Estimates, from a fitted model

props['Bi1.75Sb0.25Te1.38Se1.62 (R-3m)']['ML-estimated electron work function'] = '5.13 eV'
The room-temperature ML-estimated φ for Bi1 Co1 P2 S6 is approximately 5.01 electron-volts.